Surrogate-model predictions

- Fm-3m ScSe(100) on R-3 CaMgC2O6(10-14): ML-predicted r2SCAN+rVV10 (remark: this method failed a lab check: work of separation) work of separation 0.7 J m⁻²
- YSb(100) on WC(10-10): ML-predicted r2SCAN+rVV10 work of separation 1.6 J m⁻²
- tetragonal GeO2(101) on K2O(111): ML-predicted r2SCAN+rVV10 work of separation 0.6 J m⁻²
- Sr2B2O5(001) on TlBr(110): ML-predicted r2SCAN+rVV10 work of separation 0.8 J m⁻²
- MgBe2N2(0001) on YOF(0001): ML-predicted r2SCAN+rVV10 work of separation 0.4 J m⁻²
- Cu(110) on trigonal SiO2(10-10): ML-predicted r2SCAN+rVV10 (remark: this method failed a lab check: work of separation) work of separation 2.1 J m⁻²
- Co2MnGe(110) on Ti3InN(111): ML-predicted r2SCAN+rVV10 work of separation 4.1 J m⁻²
- interface between Na(110) and TiO2-terminated BaTiO3(001): ML-predicted r2SCAN+rVV10 (remark: this method failed a lab check: a work of adhesion's change between two substrates) work of separation 1.5 J m⁻²